Estimated by a model fitted to DFT

Crystal & Symmetry & System & Method & Result \\
\hline
w-AlN & - & nearest-neighbor pair of a vacancy on the Al site and a Cl_N substitution & estimated HSE06 & binding energy (positive if they attract) (Cl_N(+2) + v_Al(-2) → Cl_N–v_Al(0)) 4.38 eV \\
2H-WS2 & - & Sb_W substitutional defect immediately neighbouring the W-on-S substitution & ML-estimated HSE06 & pair binding energy for a Fermi level at the valence band's top 0.34 eV \\
ZnTe & F-43m & Al_Zn substitutional defect and Se occupying one Te site side by side & ML-estimated HSE06 & binding energy (positive if they attract) (Al_Zn(+1) + Se_Te(0) → Al_Zn–Se_Te(+1)) 0.17 eV \\
zinc-blende InP & - & single Ti atom replacing In directly beside the Si_In substitutional defect & ML-estimated HSE06 & complex binding energy for total charge +2 -0.29 eV \\
zinc-blende GaAs & F-43m & extra Co atom between lattice sites and the Ti_Ga substitutional defect on neighbouring sites & surrogate HSE06 & fixed-charge binding energy for Ti_Ga(0) + Co_i(+1) + e⁻ → Ti_Ga–Co_i(0) 0.17 eV \\
bixbyite In2O3 & - & 1NN complex of one Zn atom in place of a host In atom with Re at a site normally held by In & ML-predicted HSE06 & binding energy (attraction positive) for Re_In(+4) + Zn_In(-1) → Re_In–Zn_In(+3) 1.73 eV \\
cuprite Cu2O & - & Sc_Cu-Y_Cu complex & surrogate HSE06 & charge-conserving binding energy for Sc_Cu(+1) + Y_Cu(+1) → Sc_Cu–Y_Cu(+2) 0.16 eV \\
4H-SiC & - & Zn substituting for C next to an extra, interstitial K atom & surrogate HSE06 & binding energy for Zn_C(-2) + K_i(+1) → Zn_C–K_i(-1) 1.4 eV \\
wurtzite GaN & - & I_N-Li_i pair & surrogate HSE06 & E_B (neutral) 0.33 eV \\
anatase TiO2 & - & Hf on Ti's site next to interstitial Be & estimated HSE06 & binding energy of the neutral pair -0.09 eV \\
HfZrO4 & Pc & Sc atom occupying a Zr site beside Li at a Zr site, an ordered alloy & ML-HSE06 & stabilization energy of the pair in Li_Zr(0) + Sc_Zr(-1) → Li_Zr–Sc_Zr(-1) 0.6 eV \\
2H-MoS2 & P63/mmc & Fe replacing a Mo atom next to a vacant Mo site & ML-estimated HSE06 & charge-conserving binding energy for Fe_Mo(0) + v_Mo(-2) → Fe_Mo–v_Mo(-2) 0.09 eV \\
diamond cubic Si & Fd-3m & extra Cl atom between lattice sites with the Be-on-Si substitution as its nearest neighbour & ML-estimated HSE06 & binding energy evaluated at the conduction band's bottom 1.47 eV \\
monoclinic HfO2 & P21/c & complex of Na on the Hf site and S in place of one O atom & surrogate HSE06 & binding energy (positive if they attract) (Na_Hf(-3) + S_O(+2) → Na_Hf–S_O(-1)) 2.66 eV \\
BN & F-43m & In_B-Sn_B complex & ML-estimated HSE06 & fixed-charge binding energy for In_B(0) + Sn_B(-1) → In_B–Sn_B(-1) 0.22 eV \\
θ-Al2O3 & - & C_O substitutional defect in the first coordination shell of La on the Al sublattice & surrogate HSE06 & binding energy (attraction positive) for C_O(+3) + La_Al(0) → C_O–La_Al(+3) 1.4 eV \\